Approximate values from a learned model for known or invented materials (not simulated directly):

We ran ML-r²SCAN on the ZrO2/crystalline Ti3Ir interface (remark: a learned potential made the glass) and found that its unrelaxed work of separation is 4.70 J m-2. When the HfO2/Be3Co interface is calculated with ML-r²SCAN (remark: a learned potential made the glass), the unrelaxed work of separation is 3.38 J m-2. We ran ML-r²SCAN on the ZrO2/VZn interface (remark: a learned potential made the glass) and found that its unrelaxed work of separation is 1.61 J m-2. When the ZrO2/crystalline WMoC2 interface, with 2 O/nm² at the interface is calculated with ML-r²SCAN (remark: a learned potential made the glass), the unrelaxed work of separation is 2.75 J m-2. We ran ML-r²SCAN on the SiO2/Be3Y interface (remark: a learned potential made the glass) and found that its unrelaxed work of separation is 2.63 J m-2. We ran ML-r²SCAN on the Al2O3/Ba3Cd interface (remark: a learned potential made the glass) and found that its unrelaxed work of separation is 2.36 J m-2. We ran ML-r²SCAN on the HfO2/crystalline Ru3W interface, with 4.5 O/nm² at the interface (remark: a learned potential made the glass) and found that its unrelaxed work of separation is 2.31 J m-2. When the Al2O3/Zr interface, with 4.5 O/nm² at the interface is calculated with ML-r²SCAN (remark: a learned potential made the glass), the unrelaxed work of separation is 2.91 J m-2. We ran ML-r²SCAN on the ZrO2/Mg3Be interface (remark: a learned potential made the glass) and found that its unrelaxed work of separation is 2.13 J m-2. We ran ML-r²SCAN on the HfSiO4/TiW interface (remark: a learned potential made the glass) and found that its unrelaxed work of separation is 2.73 J m-2. When the ZrO2/RuW interface is calculated with ML-r²SCAN (remark: a learned potential made the glass), the unrelaxed work of separation is 2.64 J m-2. We ran ML-r²SCAN on the HfSiO4/crystalline MoNb interface (remark: a learned potential made the glass) and found that its unrelaxed work of separation is 1.83 J m-2. We ran ML-r²SCAN on CrTl on amorphous ZrO2 (remark: a learned potential made the glass) and found that its unrelaxed work of separation is 0.60 J m-2. When the SiO2/crystalline Hf3AlN4 interface is calculated with ML-r²SCAN (remark: a learned potential made the glass), the unrelaxed work of separation is 1.02 J m-2. We ran ML-r²SCAN on AgZr on amorphous HfO2 with 4.5 O/nm² between them (remark: a learned potential made the glass) and found that its unrelaxed work of separation is 3.61 J m-2. When the Al2O3/Cu3Os interface, with 2 O/nm² at the interface is calculated with ML-r²SCAN (remark: a learned potential made the glass), the unrelaxed work of separation is 1.79 J m-2.